Machine-learning estimates, not calculations

## cubic LuNiSb (100) grown on cubic PbTe (100)
ML-estimated r2SCAN+rVV10 results
work of separation: 1.56 J/m²

## trigonal Co2AlSi2 (0001) grown on cubic ZnSe (111)A
ML-estimated r2SCAN+rVV10 results
remark: this method failed a lab check: work of separation
work of separation: 1.01 J/m²

## face-centered cubic Rh (111) grown on cubic CaSe (100)
ML-estimated r2SCAN+rVV10 results
remark: this method failed a lab check: work of separation
work of separation: 1.44 J/m²

## hexagonal Ta2AlC (0001) grown on 6H SiC (0001)B
ML-estimated r2SCAN+rVV10 results
remark: this method failed a lab check: work of separation
work of separation: 5.57 J/m²

## P-6m2 LiPd(10-11) on R-3m Bi2Se3(0001)
ML-estimated r2SCAN+rVV10 results
remark: this method failed a lab check: work of separation
work of separation: 1.29 J/m²

## R-3m PdCoO2(01-12) on I-42d AgInS2(110)
ML-estimated r2SCAN+rVV10 results
remark: this method failed a lab check: work of separation
work of separation: 0.8 J/m²

## Ba(110) on Pt-ended PtCoO2(0001) (delafossite structure)
ML-estimated r2SCAN+rVV10 results
remark: this method has passed no lab check, and failed one on pairs that react
work of separation: 3.51 J/m²

## tetragonal Pt2Si (100) grown on cubic perovskite RbGeI3 (100)
ML-estimated r2SCAN+rVV10 results
remark: this method failed a lab check: work of separation
work of separation: 0.78 J/m²

## Fm-3m TbTe(100) on Cmcm CrB(111)
ML-estimated r2SCAN+rVV10 results
work of separation: 1.77 J/m²

## P63/mmc Be(0001) on R-3m RbTmS2(10-14)
ML-estimated r2SCAN+rVV10 results
remark: this method failed a lab check: work of separation
work of separation: 0.94 J/m²

## P-6m2 WC(10-10) on Pnnm CaCl2(100)
ML-estimated r2SCAN+rVV10 results
remark: this method failed a lab check: work of separation
work of separation: 0.21 J/m²

## La (111) on a Ca-ended orthorhombic perovskite-structured CaSnO3 (010) substrate
ML-estimated r2SCAN+rVV10 results
remark: this method failed a lab check: a work of adhesion's change between two substrates
work of separation: 1.46 J/m²